- Ge4Sb [P-3m1, #164]: ML-r2SCAN, from the Fermi surface average plasma frequency 1.64 eV
- PdRh2Ba6 [C2, #5]: ML-r²SCAN Drude plasma energy ħΩ_p 1.70 eV
- NiTi3N [Imma, #74]: ML-r²SCAN Drude plasma energy ħΩ_p 2.67 eV
- Cr6N [I41/acd, #142]: ML-r²SCAN Drude plasma energy ħΩ_p 1.58 eV